# Properties predicted by machine learning for possibly hypothetical materials (not calculations)

compound & functional & interface dipole (ID) [eV] \\
\hline
hexagonal Mg(0001)/monoclinic Ga2O3(100) & ML-r2SCAN+rVV10 & -0.16 \\
Pnma Co2Si(001) on P4/nmm BiOF(001) & ML-r2SCAN+rVV10 & 0.70 \\
trigonal SrMg2As2(0001)/orthorhombic ScAlN2(010) [wurtzite (10-10)] & ML-r2SCAN+rVV10 & 0.98 \\
hexagonal CuScO2(11-20)/t-HfO2(001), fit 2 & ML-r2SCAN+rVV10 & -1.38 \\
tetragonal BaSe3(100)/orthorhombic Ag3PSe4(010) & ML-r2SCAN+rVV10 & -0.13 \\
tetragonal Mo5Si3(110)/cubic GaAs(110) & ML-r2SCAN+rVV10 & 0.03 \\
cubic GaP(110)/cubic Ag2O(110) & ML-r2SCAN+rVV10 & 0.69 \\
tetragonal CaO2(001)/orthorhombic SrSnO3(010) & ML-r2SCAN+rVV10 & -0.43 \\
rock-salt ThGe(100)/anti-K2NiF4-type Ca4P2O(001), fit 2 & ML-r2SCAN+rVV10 & 1.19 \\
eulytine-type Bi4Ge3O12(100)/hexagonal GaN(10-10) & ML-r2SCAN+rVV10 & 0.23 \\
triclinic Te3SeO8(001)/orthorhombic Si2N2O(110), fit 3 & ML-r2SCAN+rVV10 & -1.11 \\
cubic SrF2(110)/orthorhombic Sb2S3(100) & ML-r2SCAN+rVV10 & -0.76 \\
Cmce Ga(100) on P63/mmc BN(0001) & ML-r2SCAN+rVV10 & 0.44 \\
Pm-3m VRh3(100) on I-42d CuInTe2(110) & ML-r2SCAN+rVV10 & 0.58 \\
cubic SrCl2(111)/trigonal Ho2O2Se(01-11) & ML-r2SCAN+rVV10 & 0.10 \\
orthorhombic Ag2SO4(011)/stannite-type Cu2CdGeTe4(110), fit 2 & ML-r2SCAN+rVV10 & -0.03 \\
cubic GaP(111)B/hexagonal AgCoO2(0001) & ML-r2SCAN+rVV10 & 0.86 \\
cubic MgRh2O4(110)/trigonal CaI2(0001) & ML-r2SCAN+rVV10 & 0.51 \\
F-43m ZnTe(110) on Pnnm CaCl2(010) & ML-r2SCAN+rVV10 & -0.38 \\
orthorhombic PdSe2(001)/monoclinic B4C(010) & ML-r2SCAN+rVV10 & 0.59 \\
I-43m Li3NbO4(110) on I4/mmm La2O2Te(103), fit 2 & ML-r2SCAN+rVV10 & -0.35 \\
I-42d SiO2(110) on Pmc21 ScInN2(010) [wurtzite (10-10)] & ML-r2SCAN+rVV10 & 3.36 \\
P-4m2 AlInAs2(001) [zincblende (100)] on P63mc AlN(11-20) & ML-r2SCAN+rVV10 & 0.03 \\
Fm-3m Pd(110) on Fdd2 Au2O3(110) & ML-r2SCAN+rVV10 & -1.34 \\
cubic NiAl(110)/NaCl-type NaI(100) & ML-r2SCAN+rVV10 & 0.71 \\
Pbam Ca2SnO4(101) on Cmc21 SrBi2Ta2O9(100) & ML-r2SCAN+rVV10 & -2.33 \\
trigonal ZrS2(0001)/hexagonal AlN(10-10) & ML-r2SCAN+rVV10 & 0.28 \\
zinc-blende BN(110)/α-GaF3(10-14), fit 4 & ML-r2SCAN+rVV10 & -1.65 \\
tetragonal PbClF(001)/cubic Si(111) & ML-r2SCAN+rVV10 & -0.21 \\
Pnna GeAsSe(001) on P63mc InN(11-20) & ML-r2SCAN+rVV10 & -0.17 \\
cubic NaF(100)/monoclinic Ba2TiO4(10-1) & ML-r2SCAN+rVV10 & -0.36 \\
orthorhombic Ag2BaSnS4(010)/InSe(0001) (P63/mmc) & ML-r2SCAN+rVV10 & 0.06 \\